Estimates, from a fitted model

For each compound: ML-estimated average volume per atom [Å³]; ML-estimated Youngs modulus [GPa]; ML-estimated melting point T_m [kelvin]
Tl5In6AgSe27: 28.1, 32.0, 820
CsLi2Ga2B3O9: 12.43, 70, 1200
Rh2.98Co0.02C: 11.97, 244, 1600
SrHo2PdO5: 13.25, 182, 2200
AgH9I15O2F2: 26.0, 12.4, 410
CdCaFeF7 (C2/c): 13.65, 70, 1100
ZnF3: 12.13, 62, 740
ScW: 18.96, 140, 2100